Surrogate-model predictions

We ran ML-predicted r2SCAN+rVV10 on Ba₃V₂O₈(0001) [R3̄m] on a K₂SiF₆(111) [Fm3̄m] substrate and found that its W_sep is 0.7 J/m2.
When Fm-3m Pd(110) on R-3m PdCoO2(0001) is calculated with ML-predicted r2SCAN+rVV10, the W_sep is 3.65 J/m2.